Machine-learning estimates, not calculations

At the estimated r2SCAN+rVV10 level, hexagonal WC(10-10) with a cubic V3Sb(110) overlayer shows a work of separation (WoS) of 5.59 J/m2.

At the estimated r2SCAN+rVV10 level, tetragonal Y2BiO2(001) with a bcc Ta(100) overlayer shows a work of separation (WoS) of 2.9 J/m2.

At the estimated r2SCAN+rVV10 level, SiO2(100) [I-42d] with a fcc Cu(110) overlayer (remark: this method failed a lab check: work of separation) shows a work of separation (WoS) of 1.95 J/m2.

According to estimated r2SCAN+rVV10, rhombohedral Sb2TeSe2(0001) with a hexagonal TaSi2(10-11) overlayer (remark: this method failed a lab check: work of separation) has a work of separation (WoS) of 1.15 J/m2.

According to estimated r2SCAN+rVV10, trigonal Sc2C(0001) with a rhombohedral B13C2(0001) overlayer has a work of separation (WoS) of 4.22 J/m2.

At the estimated r2SCAN+rVV10 level, P63/mmc Ti2AlN(0001) on P3121 BeF2(10-10) (remark: this method failed a lab check: work of separation) shows a work of separation (WoS) of 1.46 J/m2.

According to estimated r2SCAN+rVV10, orthorhombic CsPbBr3(010) with an α-Li3N(10-10) overlayer has a work of separation (WoS) of 0.91 J/m2.

At the estimated r2SCAN+rVV10 level, tetragonal Th2N2Te(101) with a rhombohedral KTbS2(0001) overlayer shows a work of separation (WoS) of 0.92 J/m2.

According to estimated r2SCAN+rVV10, orthorhombic TiSi(001) with a hexagonal NdGa2(0001) overlayer has a work of separation (WoS) of 2.58 J/m2.

At the estimated r2SCAN+rVV10 level, β-Mo2N(001) with an orthorhombic Nb3B4(001) overlayer shows a work of separation (WoS) of 3.91 J/m2.

According to estimated r2SCAN+rVV10, hexagonal CdS(10-10) with a tetragonal Rb2HgO2(001) overlayer has a work of separation (WoS) of 0.28 J/m2.

At the estimated r2SCAN+rVV10 level, the V(110)–fluorite-type PbF2(110) interface (remark: this method failed a lab check: a work of adhesion's change between two substrates) shows an interfacial cleavage energy of 1.83 J/m2.

At the estimated r2SCAN+rVV10 level, Pm-3n Mo3Si(110) on Pm-3m YAg(110) shows a work of separation (WoS) of 3.19 J/m2.

According to estimated r2SCAN+rVV10, SiC(111)B [F-43m] with an α-MoGe2(001) overlayer (remark: this method failed a lab check: work of separation) has a work of separation (WoS) of 3.23 J/m2.

At the estimated r2SCAN+rVV10 level, rhombohedral CuInO2(11-20) with a cubic SrTiO3(110) overlayer shows a work of separation (WoS) of 1.4 J/m2.

According to estimated r2SCAN+rVV10, rhombohedral Bi(01-12) with a cubic CoSi2(111) overlayer has a work of separation (WoS) of 1.46 J/m2.